Estimates, from a fitted model

# ML-estimated elastic modulus E [GPa]; ML-estimated bulk modulus B [gigapascals]; ML-estimated formation enthalpy [eV atom⁻¹]
Al0.576Pt0.224Co6.32W0.88 | 256 216 -0.09
Cr5O3 | 223 172 -1.3
VMoTa | 185 232 -0.11
SmSiPd | 117 114 -1.0
ZrTiTaNbHfN5 | 418 282 -1.6
YLiGe5 | 101 68 -0.37
PdTi2C | 190 172 -0.76
H2Hf3C4N | 234 155 -0.74
Na24Ge0.4Si135.6 | 115 84 -0.04
InO2 | 175 187 -1.5
LaAl0.33Ni4.67 | 159 136 -0.30
TlI3 (C2/m, no. 12) | 14.8 10.7 -0.35
InV6Ca2Sr2O13 | 169 134 -2.7
SiC1.017B0.006Mg0.009 | 415 212 -0.33
Ca5Cl2H4N2 | 77 48.4 -1.3
La0.2Ho2.8NbO7 | 195 138 -3.7
Nb4C3N (P6_3/mmc, no. 194) | 456 305 -0.8
Sc0.51Yb1.49Si2O7 | 195 156 -3.5
Fe0.983Ni2.007Mn0.0087V0.0003 | 208 181 -0.08
MnBr3 | 22.1 15.9 -1.0
Al0.2848Fe0.335N0.0503Ta0.33 | 275 223 -0.42
Ta0.3102Ag0.0198Fe0.22Al0.45 (P6_3/mmc, no. 194) | 264 182 -0.34
Na3Sb3H5N | 20.1 14.9 -0.22
GaNa3F6 | 63 47.9 -3.1